Surrogate-model predictions

Calculations on LaH$_{2}$ (110) grown on NbAs (103) with ML-predicted r2SCAN+rVV10 yield an interface separation energy of 1.56 J/m2.
With ML-predicted r2SCAN+rVV10, we obtain for Cu (100) grown on IrSi (101) an interface separation energy of 3.26 J/m2.
With ML-predicted r2SCAN+rVV10, we obtain for Al (001)/Fe2P-structured Pd$_{2}$Si (0001) (remark: this method has passed no lab check, and failed one on pairs that react) a work of interfacial separation per unit area of 3.1 J/m2.
Calculations on P-3m1 Pd3P2S8(0001) on Pnma Ca3AsN(110) with ML-predicted r2SCAN+rVV10 yield an interface separation energy of 0.71 J/m2.
Calculations on I4/mmm HfH2(101) on P42/mnm CoGa3(111) with ML-predicted r2SCAN+rVV10 yield an interface separation energy of 2.29 J/m2.
Calculations on SiC (100) (F$\bar{4}$3m) grown on BeO$_{2}$H$_{2}$ (011) with ML-predicted r2SCAN+rVV10 yield an interface separation energy of 1.73 J/m2.
Calculations on hexagonal NbN (10$\bar{1}$2) grown on Pd (110) with ML-predicted r2SCAN+rVV10 yield an interface separation energy of 4.91 J/m2.
Calculations on Cu$_{3}$Au (111)/rock salt-structured TiC (110) with ML-predicted r2SCAN+rVV10 (remark: this method has passed no lab check, and failed one on pairs that react) yield a work of interfacial separation per unit area of 3.63 J/m2.
With ML-predicted r2SCAN+rVV10, we obtain for TaNi$_{2}$ (112) grown on WC (10$\bar{1}$0) an interface separation energy of 5.17 J/m2.
With ML-predicted r2SCAN+rVV10, we obtain for Sc$_{5}$Ge$_{3}$ (10$\bar{1}$0) grown on Al$_{2}$TiO$_{5}$ (010) (remark: this method failed a lab check: work of separation) an interface separation energy of 1.88 J/m2.
With ML-predicted r2SCAN+rVV10, we obtain for DyH$_{2}$ (111) grown on GeS (100) (remark: this method failed a lab check: work of separation) an interface separation energy of 0.98 J/m2.
Calculations on WP$_{2}$ (021) grown on HgIn (10$\bar{1}$4) with ML-predicted r2SCAN+rVV10 yield an interface separation energy of 1.36 J/m2.
Calculations on Cu$_{3}$Sn (100) grown on NbGa$_{3}$ (101) with ML-predicted r2SCAN+rVV10 yield an interface separation energy of 2.68 J/m2.
Calculations on YPt$_{2}$ (110) grown on Pd$_{3}$Te$_{2}$ (010) with ML-predicted r2SCAN+rVV10 yield an interface separation energy of 2.86 J/m2.
With ML-predicted r2SCAN+rVV10, we obtain for Re (10$\bar{1}$0) grown on KH (100) (remark: this method failed a lab check: work of separation) an interface separation energy of 1.19 J/m2.
With ML-predicted r2SCAN+rVV10, we obtain for Ti$_{8}$C$_{5}$ (01$\bar{1}$2) grown on ZnGa$_{2}$Te$_{4}$ (001) (remark: this method failed a lab check: work of separation) an interface separation energy of 1.95 J/m2.